Estimates, from a fitted model

# ML-estimated incompressibility [GPa]; ML-estimated highest phonon frequency [cm^-1]
MnHg3Se4: 49.5 215
DyTi0.392C0.588: 80 470
Gd4O3N2: 129 564
Sr0.92Ni4Sb7.2Sn4.8: 83 216
Ca₅Tb₂V₂SnO₁₅: 103 814
TmAl₃Ag₃Tl₃O₁₂: 133 747
Cd(SbTe2)2: 34.7 159
Ce0.8Pr0.2O1.712As2: 79 565
AsTe₂: 34.3 189
CoH₂NO₅: 32.0 3437
K₂₄Mo₁₃₆: 141 321
Hf₀.₈Mg₀.₂C₀.₉₆₇: 215 673
Pd₄C: 176 603
HfTiCdC: 132 595
La2Te3O12: 102 818
KAgS (P4/nmm): 33.7 226